ML estimates for materials that may not exist

## Rb$_{2}$CuVO$_{4}$ (R$\bar{3}$m)
ML-r²SCAN results
m$_{h}$*: 9.3 m_e

## Cs$_{4}$VTe$_{4}$ (P4$_{2}$/nmc)
ML-r²SCAN results
m$_{h}$*: 7.6 m_e

## CdIn$_{4}$As$_{4}$S (R3m)
ML-r²SCAN results
m$_{h}$*: 0.47 m_e

## Ag$_{2}$LaLuTe$_{4}$ (P2$_{1}$)
ML-r²SCAN results
m$_{h}$*: 0.41 m_e

## Si$_{5}$O$_{4}$N$_{4}$ (Pmc2$_{1}$)
ML-HSE06 with spin-orbit coupling where it matters, averaged at 300 K, over all directions results
HSE06 mean hole effective mass m$_{h}$*: 2.04 m_e

## CsScSiSe$_{4}$ (P2$_{1}$/m)
ML-r²SCAN+rVV10 results
m$_{h}$*: 0.88 m_e

## C$_{13}$H$_{16}$N$_{4}$O$_{5}$ (Cc)
ML-r²SCAN+rVV10 results
m$_{h}$*: 11.3 m_e

## Fr$_{2}$CePuTe$_{4}$ (P2/m)
ML-r²SCAN+rVV10 results
m$_{h}$*: 3.4 m_e

## K$_{3}$LiFeF$_{6}$ (P2$_{1}$)
ML-r²SCAN results
m$_{h}$*: 48 m_e

## AgBr$_{2}$Cl (Cm)
ML-r²SCAN+rVV10 results
m$_{h}$*: 1.03 m_e

## ordered Ba$_{0.2}$Ca$_{0.8}$Se (R$\bar{3}$m)
ML-r²SCAN+rVV10 results
m$_{h}$*: 0.78 m_e

## Rb$_{3}$Y$_{2}$CrTe$_{6}$ (C2/m)
ML-r²SCAN+rVV10 results
m$_{h}$*: 0.59 m_e